Approximate values from a learned model for real and hypothetical materials (not simulated directly):

Formula & Theory & Remark & Mean coordination number ⟨r⟩ \\
\hline
Fe73P11B16 glass & ML-DFT-r2SCAN & a learned potential made the glass & 12.0 \\
amorphous Si62C38 (2.411 g/cc) & ML-r2SCAN+rVV10 & a learned potential made the glass; the potential biases the coordination & 3.8 \\